Estimates, from a fitted model

compound | ML-estimated thermal conductivity [W m⁻¹ K⁻¹]
Co5Ti4N4 8.2
cubic NbHo3Se7 (#225) 0.73
Cu0.94Cr0.06O 4.30
Cd0.86Sr0.14F2 1.70
SrSiBi 8.7
In1.01Cu1.93Se1.07 19.4
Cs3Sc2Br9 0.56
NiNdSb 6.1